A fitted model's guesses for known or invented materials (not first-principles results)

Within ML-r2SCAN+rVV10 with HSE06 band edges, Ta(110) on LaGaO3(010) (orthorhombic perovskite structure) is found to have a barrier height ΦBn of 1.90 eV.